glassy Fe₀.₈₄Ti₀.₀₉B₀.₀₇ by ML-r²SCAN (remark: a learned potential made the glass) => formation energy per atom 0.07 eV atom⁻¹
Ag₀.₂₈Ga₀.₁₃Se₀.₅₉ glass by ML-r2SCAN+rVV10 (remark: a learned potential made the glass) => formation energy per atom -0.20 eV atom⁻¹
Al₀.₂Te₀.₆₅S₀.₁₅ glass by ML-r2SCAN+rVV10 (remark: a learned potential made the glass) => formation energy per atom -0.28 eV atom⁻¹
amorphous P18Ge19Te63 by ML-r2SCAN+rVV10 (remark: a learned potential made the glass) => formation energy per atom 0.11 eV atom⁻¹
amorphous Ag41Ta26S33 by ML-r2SCAN+rVV10 (remark: a learned potential made the glass) => formation energy per atom -0.29 eV atom⁻¹
Hf₀.₇₃Al₀.₂Si₀.₀₅La₀.₀₂O₁.₈₉ glass by ML-r2SCAN+rVV10 (remark: a learned potential made the glass) => formation energy per atom -3.60 eV atom⁻¹
amorphous Zr–Ta–La–O (14.5 at.% Zr, 12 at.% Ta, 5.8 at.% La and 67.7 at.% O) by ML-r2SCAN+rVV10 (remark: a learned potential made the glass) => formation energy per atom -3.47 eV atom⁻¹
Si₀.₆B₀.₂₇Ta₀.₁₃O₁.₉₃ glass by ML-r2SCAN+rVV10 (remark: a learned potential made the glass) => formation energy per atom -2.87 eV atom⁻¹
Ti₀.₄₅Hf₀.₃₈Al₀.₁Y₀.₀₇O₁.₉₁₅ glass by ML-r2SCAN+rVV10 (remark: a learned potential made the glass) => formation energy per atom -3.51 eV atom⁻¹
amorphous Si74Pb14Ge12 oxide by ML-r2SCAN+rVV10 (remark: a learned potential made the glass) => formation energy per atom -2.67 eV atom⁻¹
Ga₀.₃₈Sn₀.₃₄Al₀.₂₈O₁.₆₇ glass by ML-r2SCAN+rVV10 (remark: a learned potential made the glass) => formation energy per atom -2.21 eV atom⁻¹
amorphous W43Sn35Ge22 oxide by ML-r2SCAN+rVV10 (remark: a learned potential made the glass) => formation energy per atom -1.94 eV atom⁻¹